1. Ca2SeS [Pmc21], at 300 K: ML-r2SCAN+rVV10 kL (no isotope scattering) 5.3 W/(m·K)
2. MoMgBaO₅ [No. 19], temperature: 300: ML-r2SCAN meta-GGA directionally averaged lattice thermal conductivity κl at 300 K for a monoisotopic composition (Peierls–Boltzmann equation, r2SCAN) 1.41 W/(m·K)
3. IrMnBaO₆ [No. 149], temperature: 300 K: ML-r2SCAN meta-GGA kL (no isotope scattering) 5.9 W/(m·K)
4. Ce₃CaSr₂As₆ [No. 4], temperature: 300: ML-r2SCAN+rVV10 directionally averaged lattice thermal conductivity κl at 300 K for a monoisotopic composition (Peierls–Boltzmann equation, r2SCAN) 4.7 W/(m·K)
5. Tb₂BaTe₄ [No. 62], temperature: 300 K: ML-r2SCAN meta-GGA kL (no isotope scattering) 1.48 W/(m·K)
6. C₃H₁₀N₂O₂ [No. 33], temperature: 300 K: ML-r2SCAN meta-GGA kL (no isotope scattering) 1.52 W/(m·K)
7. ordered W₀.₇₅Mo₀.₂₅O₃ [No. 1]: ML-r2SCAN meta-GGA directionally averaged lattice thermal conductivity κl at 300 K for a monoisotopic composition (Peierls–Boltzmann equation, r2SCAN) 4.7 W/(m·K)
8. RuAs₂ (ruthenium diarsenide) [No. 58], temperature: 300 K: ML-r2SCAN+rVV10 kL (no isotope scattering) 38 W/(m·K)
9. Ba2SnAs2 [P21/c]: ML-r2SCAN+rVV10 directionally averaged lattice thermal conductivity κl at 300 K for a monoisotopic composition (Peierls–Boltzmann equation, r2SCAN) 1.54 W/(m·K)
10. GaIn₂Os [No. 136]: ML-r2SCAN meta-GGA directionally averaged lattice thermal conductivity κl at 300 K for a monoisotopic composition (Peierls–Boltzmann equation, r2SCAN) 5.2 W/(m·K)
11. MnGeO₄ [No. 1], temperature: 300 K: ML-r2SCAN meta-GGA kL (no isotope scattering) 25.2 W/(m·K)
12. C9H12N6O5 [P-1], at 300 K: ML-r2SCAN meta-GGA kL (no isotope scattering) 1.54 W/(m·K)
13. Al₂ZnGeAs₄ [No. 31], temperature: 300: ML-r2SCAN meta-GGA directionally averaged lattice thermal conductivity κl at 300 K for a monoisotopic composition (Peierls–Boltzmann equation, r2SCAN) 27.6 W/(m·K)
14. TiNaS₄ [No. 14], temperature: 300 K: ML-r2SCAN+rVV10 kL (no isotope scattering) 1.40 W/(m·K)
15. Ga₂Lu₆Ca₃Sr₃O₁₈ [No. 43], temperature: 300 K: ML-r2SCAN meta-GGA kL (no isotope scattering) 2.21 W/(m·K)
16. CuTeSBr [P21/c], temperature: 300: ML-r2SCAN+rVV10 directionally averaged lattice thermal conductivity κl at 300 K for a monoisotopic composition (Peierls–Boltzmann equation, r2SCAN) 1.23 W/(m·K)